Properties predicted by machine learning for materials that may not exist

Calculations on a N atom occupying an O lattice site (N_O) in Na3SbO3 in I-43m, no. 217 with ML-HSE06 (remark: further charges may be stable) yield a (1−/0) thermodynamic transition level above the valence band edge of 2.02 eV. With ML-r2SCAN+rVV10, we obtain for ZnGaRe in P4/nmm, no. 129 a shear modulus of 87 GPa. Calculations on the (121) surface of Nb2N in Pbcn with ML-r²SCAN yield a surface energy σ of 2.57 J/m2. With ML-r2SCAN+rVV10, we obtain for P-4m2 CdZnTe2(001) [zincblende (100)] on I41/amd ScVO4(110) (remark: this method failed a lab check) a work of separation of 0.31 J/m2. Calculations on AuGa4Zn7Sc4Hf6 in P4/mmm, no. 123 with ML-GGA-PBEsol yield a formation energy from the elements of -0.41 eV per atom. Calculations on the TiCs2Se4 (001) surface in C2/m, no. 12 with ML-r²SCAN yield an IP of 4.44 eV. With ML-r²SCAN, we obtain for caesium nitrate in R3m, no. 160 an ε_inf of 2.27. With ML-r²SCAN, we obtain for the Co(IO3)2·H2O (100) surface in P2_1/c, no. 14 an IP of 5.67 eV. Calculations on the Al0.875Ga0.125Sb/InP heterojunction, strained to GaSb (001) with ML-HSE06 with spin–orbit coupling (remark: this method failed a lab check) yield a conduction band offset (second layer relative to the first layer) of -0.96 eV. With ML-HSE06, we obtain for the (001) surface of Cu16Ga16Te16SeS15 in P1 (from the bulk band edges) an IP of 5.45 eV. With ML-r2SCAN with HSE06's shift, we obtain for amorphous Hf25Te59Se16 (remark: a learned potential made the glass; this method failed a lab check) a predicted Tauc gap of 1.17 eV. Calculations on Rb2HfCl4F2 in C2/m with ML-r2SCAN+rVV10 yield a CBM effective mass of 2.27 m0. Calculations on GePbSeS2 in Pmc2_1, no. 26 with ML-r2SCAN and r2SCAN+rVV10 yield an ε_inf of 7.60. Calculations on a-Si0.52Ba0.36Al0.12O1.58 with ML-r2SCAN with HSE06's shift (remark: a learned potential made the glass; this method failed a lab check) yield a predicted Tauc gap of 6.07 eV. With ML-r2SCAN+rVV10, we obtain for SrCeAuSe2S in Cmcm a CBM effective mass of 0.77 m0. With ML-r²SCAN, we obtain for a film of crystalline Zr on a-HfSiO4 (remark: a learned potential made the glass; this method failed a lab check) an effective gate work function φm,eff of 3.91 eV.